Surrogate-model predictions for known or invented materials:

crystal  symmetry  functional  formation energy [eV/atom]
CoGaAl2  Cmcm, orthorhombic  ML-r²SCAN  -0.26
TlFeTa2O8  C2/m, monoclinic  ML-r²SCAN  -2.30
K2RbLi3Sn6N6  P-1, triclinic  ML-r²SCAN+rVV10  -0.29
TiAl5Ag12Pd4F10  C2/m, monoclinic  ML-r²SCAN  -1.62
NiRu3Pt3  Pnma  ML-r²SCAN  -0.01
BaSn3S4  R-3m, rhombohedral  ML-r²SCAN+rVV10  -0.90
AuNdS2  C2/c  ML-r²SCAN  -1.48
RuN3  P21/m  ML-r²SCAN  0.26
KAg2AsSO3  P-1, triclinic  ML-r²SCAN  -1.00
TiMn3Ag12  P4/mmm, tetragonal  ML-r²SCAN  0.03
Zn15SeHf16O48  P1  ML-HSE06  -2.70
La7Ru2Ga2  Imm2  ML-r²SCAN  -0.37